Surrogate-model predictions for possibly hypothetical materials (not calculations)

Within ML-r²SCAN, the (101) surface of ThAsCa [P4/nmm] is found to have a surface energy of 0.9 J/m2.
Within ML-r²SCAN, the (20-23) NbRe₂N₂ surface [P6₃/mmc, #194] is found to have a surface energy of 3.0 J/m2.
the (11-23) Hf₄Al₃ surface [P6/mmm, #191] was studied in ML-r²SCAN, where its surface energy equals 2.2 J/m2.
The (0001) surface of HfTa2W2Ni4S3 [P-6m2] was studied in ML-GGA-PBEsol, where its surface energy equals 0.8 J/m2.
The (111) surface of Mn3Co2B2 [Cmmm] was studied in ML-r²SCAN, where its surface energy equals 2.4 J/m2.
the (100) Mo₂NbC₃ surface [Pmn2₁, #31] was studied in ML-r²SCAN, where its surface energy equals 2.7 J/m2.
the (001) HfPtGa₂ surface [I4/mmm, #139] was studied in ML-r²SCAN+rVV10, where its surface energy equals 1.6 J/m2.
the (100) Li₃Ge₂Br₇ surface [P2₁/c, #14] was studied in ML-r²SCAN+rVV10, where its surface energy equals 0.2 J/m2.